Machine-learning estimates, not calculations

* NiAl(110)/Ti2N(110) interface: estimated r2SCAN+rVV10 ideal work of separation (W_sep) 3.41 J/m2
* YGe(010)/ScRh3(100) interface: estimated r2SCAN+rVV10 ideal work of separation (W_sep) 3.88 J/m2
* Al2TiO5(011)/HgCdO2(100) interface: estimated r2SCAN+rVV10 ideal work of separation (W_sep) 0.87 J/m2
* ZrMo2(110)/TiIr3(110) interface: estimated r2SCAN+rVV10 ideal work of separation (W_sep) 6.37 J/m2
* hexagonal La(0001)/Ta5Si3(110) interface: estimated r2SCAN+rVV10 ideal work of separation (W_sep) 3.09 J/m2
* In(101) on a rock salt-structured VN(110) substrate: estimated r2SCAN+rVV10 (remark: this method has passed no lab check, and failed one on pairs that react) separation work 1.87 J/m2
* TlBiTe2(0001)/AlAs(111)A interface: estimated r2SCAN+rVV10 ideal work of separation (W_sep) 0.38 J/m2
* Pt(001) on a Mo-terminated A15-structured Mo3Si(001) substrate: estimated r2SCAN+rVV10 (remark: this method has passed no lab check, and failed one on pairs that react) separation work 5.08 J/m2
* HfSiS(001)/ZnV2O6(10-1) interface: estimated r2SCAN+rVV10 (remark: this method failed a lab check: work of separation) ideal work of separation (W_sep) 0.37 J/m2
* KH(100)/Ge(111) interface: estimated r2SCAN+rVV10 ideal work of separation (W_sep) 0.91 J/m2
* TbTe(100)/TaNi3(001) interface: estimated r2SCAN+rVV10 ideal work of separation (W_sep) 2.19 J/m2
* Sb(0001)/PtSi(011) interface: estimated r2SCAN+rVV10 ideal work of separation (W_sep) 0.82 J/m2
* TiSi2(010) (Fddd)/Ta2Ni(110) interface: estimated r2SCAN+rVV10 ideal work of separation (W_sep) 5.29 J/m2
* Pna21 BeSiN2(010) on Pnma BaCl2(001): estimated r2SCAN+rVV10 ideal work of separation (W_sep) 0.55 J/m2
* Sr(111) on MgO(001) (rock salt structure): estimated r2SCAN+rVV10 (remark: this method failed a lab check: a work of adhesion's change between two substrates) separation work 0.27 J/m2
* Cu(100)/LaCu2(10-10) interface: estimated r2SCAN+rVV10 ideal work of separation (W_sep) 2.93 J/m2
* In(101)/InBi(102) interface: estimated r2SCAN+rVV10 ideal work of separation (W_sep) 0.65 J/m2
* Ni3Si(111)/CuGaS2(101) interface: estimated r2SCAN+rVV10 (remark: this method failed a lab check: work of separation) ideal work of separation (W_sep) 1.55 J/m2
* Fm-3m NiSi2(111) on Fm-3m KH(100): estimated r2SCAN+rVV10 (remark: this method failed a lab check: work of separation) ideal work of separation (W_sep) 0.49 J/m2
* LiPd(10-11)/Hf3AlN(001) interface: estimated r2SCAN+rVV10 ideal work of separation (W_sep) 2.72 J/m2
* Nd(0001)/cubic TaN(100) interface: estimated r2SCAN+rVV10 ideal work of separation (W_sep) 2.24 J/m2
* Nb(111)/Sc5Ge3(10-11) interface: estimated r2SCAN+rVV10 ideal work of separation (W_sep) 3 J/m2
* CoSi(100)/YZn(100) interface: estimated r2SCAN+rVV10 ideal work of separation (W_sep) 3.36 J/m2
* TaMoN(001)/LiO(10-12) interface: estimated r2SCAN+rVV10 (remark: this method failed a lab check: work of separation) ideal work of separation (W_sep) 4.5 J/m2
* YRh2(111)/Nb6C5(11-1) interface: estimated r2SCAN+rVV10 ideal work of separation (W_sep) 3.37 J/m2
* VIr3(100)/Sb2Te2Se(0001) interface: estimated r2SCAN+rVV10 (remark: this method failed a lab check: work of separation) ideal work of separation (W_sep) 2.14 J/m2
* Pm-3m MgPd(110) on P6/mmm ThIr5(11-21): estimated r2SCAN+rVV10 ideal work of separation (W_sep) 3.15 J/m2
* P63/mmc NiAs(10-11) on Pnma CaH2(001): estimated r2SCAN+rVV10 (remark: this method failed a lab check: work of separation) ideal work of separation (W_sep) 1.72 J/m2
* Os(0001) on a W5Si3-structured Mo5Si3(101) substrate: estimated r2SCAN+rVV10 (remark: this method has passed no lab check, and failed one on pairs that react) separation work 5.31 J/m2
* Pm-3n Nb3Sn(100) on Fm-3m HoTe(100): estimated r2SCAN+rVV10 ideal work of separation (W_sep) 1.87 J/m2
* ScRh3(100)/ZnAs2(100) interface: estimated r2SCAN+rVV10 (remark: this method failed a lab check: work of separation) ideal work of separation (W_sep) 2.74 J/m2
* P63/mmc Hf(10-11) on Pnma SrCaSi(001): estimated r2SCAN+rVV10 (remark: this method failed a lab check: work of separation) ideal work of separation (W_sep) 1.84 J/m2